Machine-learning estimates (not simulated directly):

With ML-r2SCAN+rVV10, we obtain for K6ZnSe4 (Pmmn) a vibrational Helmholtz free energy at 50 K of 19.6 meV atom⁻¹. With ML-r²SCAN, we obtain for rhombohedral Li2RaMg(PO4)2 (R3c) a vibrational Helmholtz free energy at 50 K of 85.9 meV atom⁻¹. Calculations on monoclinic O7H6N2S (P21/m) with ML-r2SCAN+rVV10 yield a vibrational Helmholtz free energy at 50 K of 185.1 meV atom⁻¹. Calculations on orthorhombic Fe2SnGeO6F2 (F222) with ML-r2SCAN+U yield a vibrational Helmholtz free energy at 50 K of 68.4 meV atom⁻¹.